Estimated by a model fitted to DFT

surrogate HSE06 predicts that the first-neighbour pair formed by substitutional C on the N site and Na on the Ga sublattice in wurtzite GaN (remark: shallow levels aren't counted) has a depth of the -2/-3 level below the CBM of 0.05 eV.